Machine-learning estimates, not calculations

Compound, Functional, Remark, Ideal work of separation [J m-2]
Pna21 BiInO3(110) on Fd-3m CoCr2O4(100), ML-estimated r2SCAN+rVV10, -, 1.44
tetragonal manganese(II) fluoride (100)/cubic potassium hexachlorostannate (100), ML-estimated r2SCAN+rVV10, -, 0.27
hexagonal rhenium(10-10)/monoclinic niobium diarsenide (001), ML-estimated r2SCAN+rVV10, -, 3.92
hexagonal Zr5Si3(10-11)/α-Ta(110), ML-estimated r2SCAN+rVV10, -, 3.81
zirconium(0001) deposited on tungsten dioxide (111), ML-estimated r2SCAN+rVV10, "this method has passed no lab check, and failed one on pairs that react", 3.38
hexagonal molybdenum diselenide (0001)/cubic lithium iodide (111), ML-estimated r2SCAN+rVV10, -, 0.26
P21212 Pd7Se4(100) on Fm-3m Rh(100), ML-estimated r2SCAN+rVV10, -, 3.12
tetragonal CoGa3(100)/monoclinic SrBi2O4(100), ML-estimated r2SCAN+rVV10, this method failed a lab check: work of separation, 0.64